Estimates for ideal, clean interfaces

Crystal  Functional  Remark  Work of separation [J/m²]
Cs2S3(110) (Cmc2_1) on an AgCd2GaS4(010) (Pmn2_1) substrate  ML-predicted r²SCAN+rVV10  -  0.49
Mg(0001) (P6_3/mmc) on a V2MoO8(010) (Cmm2) substrate  ML-predicted r²SCAN+rVV10  this method failed a lab check: work of separation  3.01
La2BiO2(101) (I4/mmm) on a Ni2In3(0001) (P-3m1) substrate  ML-predicted r²SCAN+rVV10  -  1.44
ThRh3(111) (Pm-3m) on a TaSi2(0001) (P6_422) substrate  ML-predicted r²SCAN+rVV10  -  4.34
P63/mmc Ta3AlC2(0001) on Pa-3 PdSb2(111)  ML-predicted r²SCAN+rVV10  -  3.33
Hf3AlN(021) (Cmcm) on a Sr2Nb5O9(001) (P4/mmm) substrate  ML-predicted r²SCAN+rVV10  -  2.25
NdZn(110) (Pm-3m) on a PbI2(0001) (P6_3mc) [4H polytype] substrate  ML-predicted r²SCAN+rVV10  this method failed a lab check: work of separation  0.8
ZrN(100) (Fm-3m) on an InGaSb2(001) (P-4m2) [zincblende (100)] substrate  ML-predicted r²SCAN+rVV10  this method failed a lab check: work of separation  1.39
Al(001) on BaO(001) (rock salt structure)  ML-predicted r²SCAN+rVV10  this method failed a lab check: a work of adhesion's change between two substrates  1.07
TiSe(10-10) (P6_3/mmc) on a Cs2S3(010) (Cmc2_1) substrate  ML-predicted r²SCAN+rVV10  this method failed a lab check: work of separation  0.25
SrSn(010) (Cmcm) on an AlSb(111)B (F-43m) substrate  ML-predicted r²SCAN+rVV10  this method failed a lab check: work of separation  1.05
V2C(010) (Pbcn) on a PtCoO2(0001) (R-3m) substrate  ML-predicted r²SCAN+rVV10  -  6.34
NbIr(110) (P4/mmm) on a NbSe2(0001) (P6_3/mmc) substrate  ML-predicted r²SCAN+rVV10  -  2.34
BaZnF4(010) (Cmc2_1) on a GeTe(100) (Fm-3m) substrate  ML-predicted r²SCAN+rVV10  -  0.33
YOF(0001) (R-3m) on a Ca4Bi2O(001) (I4/mmm) substrate  ML-predicted r²SCAN+rVV10  -  0.41
FeSe2(010) (Pnnm) on a Ca4Sb2O(001) (I4/mmm) substrate  ML-predicted r²SCAN+rVV10  -  0.72